At the ML-r²SCAN level, a film of Ba3Ni on a-Al2O3, with 2 O/nm² at the interface (remark: a learned potential made the glass; this method failed a lab check) shows an eWF of 3.08 eV.
According to ML-GW (G₀W₀@r2SCAN), Sc3TaO6 (space group Ia-3) has an estimated band gap of 1.14 eV.
At the ML-r²SCAN level, a (001)-oriented surface of tetragonal MnAgTlS2 (space group I-4m2) shows an ionisation energy of 4.15 eV.
According to ML-r²SCAN, a-SiYOx (Si:Y = 75:25) (remark: a learned potential made the glass) has a formation energy per atom of -3.12 eV per atom.